Calculated results with some random noise added

We ran approximate HSE on Ta at the Hf position next to Si at the Hf position (Ta_Hf–Si_Hf) in o-hafnium oxide (Pca21) and found that its association energy (positive = bound) for neutral pair from neutral constituents is 0.61 eV.
We ran approximate HSE on Ge on Si's site next to interstitial C in 4H-SiC (P63mc) and found that its transition level ε(0/1-) measured from the VBM is 2.14 eV.
When S at the N position next to O at the N position (S_N–O_N) in c-boron nitride is calculated with approximate HSE, the transition level ε(2+/0) measured from the VBM is 4.57 eV.
When an O vacancy next to Y at the Hf position (V_O–Y_Hf) in ordered Hf0.5Zr0.5O2 (Pc) (ordered alloy structure) is calculated with approximate HSE, the transition level ε(0/1-) measured from the VBM is 4.53 eV.